BiIrO4 (bismuth iridium oxide) [P4/nmm], (100) surface plane
functional: ML-r2SCAN meta-GGA
azimuthally averaged tensile surface stress: 0.16 N/m

CuTiSiAs(001) surface [P4/nmm]
functional: ML-r2SCAN meta-GGA
azimuthally averaged tensile surface stress: 1.30 N/m